Estimates, from a fitted model

Each compound, then its ML-estimated E_g [electron-volts]
Ce2PbS4 1.5
Ru0.1Os0.9S2 1.8
O6Ta3V 0.17
GaScO3 4.9
Ba6Bi3.68Sb0.32Fe14O33 2.1
KSb(AsSe3)2 1.5
Mn0.98V0.02CuSb 0.71
NaPSe2 2.1